formula & space group & method & remark & result \\
\hline
cubic Co₂MnGe(111)/cubic GaAs(110) stack & - & ML-r2SCAN+rVV10 with HSE06 band edges & this method failed a lab check & n-SBH 0.66 eV \\
junction between Hg₀.₂₅Zn₀.₆₂₅Mg₀.₁₂₅Se and In₀.₆₈₇₅Al₀.₃₁₂₅P (substrate: InP(001)) & - & ML-HSE06+SOC & this method failed a lab check & conduction band offset of the second layer with respect to the first layer 0.58 eV \\
HfScS₄ & P2/m & ML-r2SCAN meta-GGA & - & estimated band-gap energy 0.00 eV \\
amorphous Ge₄₈Sb₂₈Te₂₄ & - & ML-r2SCAN+rVV10 & a learned potential made the glass & density ρ 5.66 g/cc \\